Machine-learning estimates, not calculations

ML-estimated hybrid DFT (HSE06) run on monoclinic hafnium oxide, As hopping between interstitial positions, 1+ charge state finished: migration barrier = 2.84 eV